Surrogate-model predictions

## SiC, vacancy-assisted Ca on C sites (with V_C) [+2], 3C
ML-estimated HSE06 results
migration energy: 5.6 eV

## CdTe (F-43m), W migration by the vacancy mechanism, zinc-blende, on Cd's site, paired with a vacancy of Cd, charge +2
ML-HSE06 results
hopping barrier for long-range diffusion: 1.87 eV

## zinc-blende GaAs, F_As-W_Ga complex
ML-estimated HSE06 results
binding energy for all-neutral constituents: 1.4 eV

## ZrO2 (P42/nmc), Fe interstitial [+2], tetragonal
ML-predicted r2SCAN results
hopping barrier for long-range diffusion: 1.9 eV

## monoclinic HfO2, nearest-neighbor pair of C substituting for Hf and Be in place of one Hf atom
estimated HSE06 results
neutral-state association energy: 1.53 eV

## wurtzite ZnO (P63mc), Ta at a site normally held by Zn adjacent to one Sn atom in place of a host Zn atom
ML-HSE06 results
remark: shallow levels aren't counted
transition level for +2/+1 relative to the VBM: 2.29 eV

## wurtzite GaN (P63mc), Ag on Ga's site next to Sc on Ga's site
ML-estimated HSE06 results
remark: shallow levels aren't counted
E_C − ε(0/-1): 2.29 eV

## Hf0.5Zr0.5O2 in hafnia's polar orthorhombic form, with Hf and Zr in alternate (001) planes, +5 state of Ta on interstitial sites
ML-HSE06 results
diffusion barrier: 2.58 eV

## α-Al2O3 (R-3c), Ga on the Al sublattice in the first coordination shell of Sb substituting for Al
ML-estimated HSE06 results
remark: shallow levels aren't counted
(-2/-4) level measured from the valence band maximum: 7.85 eV

## wurtzite AlN (P63mc), 1NN complex of C on the N sublattice with the Ga_N substitutional defect
surrogate HSE06 results
remark: shallow levels aren't counted
thermodynamic charge transition level (+3/+2) from the valence band: 1.44 eV

## bixbyite In2O3, Si_In-Co_i pair
ML-predicted HSE06 results
remark: shallow levels aren't counted
+4/+3 level below the conduction band minimum: 1.98 eV

## ZnTe (F-43m), migration of interstitial ruthenium, zinc-blende, charge +2
estimated HSE06 results
migration energy: 1.15 eV

## β-Ga2O3 (C2/m), substitutional Na on the Ga site as a nearest neighbour of the F-on-O substitution
surrogate HSE06 results
energy lowering upon pairing, F_O(+1) + Na_Ga(0) → F_O–Na_Ga(+1): 0.96 eV

## 2H-WS2, substitutional Al on the W site as a nearest neighbour of a single Cl atom replacing S
estimated HSE06 results
remark: shallow levels aren't counted
thermodynamic charge transition level (0/-1) from the valence band: 0.04 eV

## hexagonal La2O3, Mn atom occupying a La site next to a Li atom at an interstitial site
ML-estimated HSE06 results
Fermi-level-dependent binding energy at mid-gap: 0.57 eV

## α-quartz SiO2, H_i defect in the first coordination shell of the Ag_Si substitutional defect
surrogate HSE06 results
remark: shallow levels aren't counted
-1/-2 charge-state transition energy above the VBM: 3.8 eV

## HfSiO4 (I41/amd), F substituting for O and the Sr_Hf substitutional defect side by side
ML-estimated HSE06 results
remark: shallow levels aren't counted
E(+2/+1) − E_VBM: 0.05 eV

## quartz-type GeO2, one Y atom in place of a host Ge atom in the first coordination shell of Mg on the Ge sublattice
surrogate HSE06 results
remark: shallow levels aren't counted
transition level above valence band (+1/0): 1.57 eV

## germanium, Li_i-Mn_i pair
ML-estimated HSE06 results
remark: shallow levels aren't counted
depth of the +1/0 level below the CBM: 0.08 eV

## zinc-blende GaP (F-43m), fluorine replacing a phosphorus atom next to a silicon atom occupying a gallium site
estimated HSE06 results
pair binding energy (F_P(+2) + Si_Ga(+1) → F_P–Si_Ga(+3)): -0.52 eV

## litharge-type SnO, complex of interstitial Be and the Al_Sn substitutional defect at nearest-neighbour separation
estimated HSE06 results
energy released by the reaction Al_Sn(-1) + Be_i(+2) → Al_Sn–Be_i(+1): 0.98 eV

## β-Si3N4, Br on N's site next to Zr on Si's site
surrogate HSE06 results
binding energy with the Fermi level at the valence band's top: 0.46 eV

## zinc-blende ZnSe, Br interstitial [-1]
ML-estimated r2SCAN results
long-range migration barrier: 0.89 eV

## zinc-blende InP (F-43m), nearest-neighbour configuration of a single Cu interstitial and one Be atom in an interstitial position
surrogate HSE06 results
binding energy of the complex formed via Be_i(+2) + Cu_i(+1) → Be_i–Cu_i(+3): -0.5 eV